Predictions of a model fitted to DFT for possibly hypothetical materials.

Ga<sub>3</sub>BSbN<sub>3</sub> (No. 2), calculated at 300 K
functional: ML-DFT-r2SCAN
isotopically pure lattice thermal conductivity: 19.5 W/(m K)

PdZnAl<sub>4</sub> (No. 121), (101)-oriented surface
functional: ML-DFT-r2SCAN
adsorption energy of OOH by r2SCAN: 2.25 eV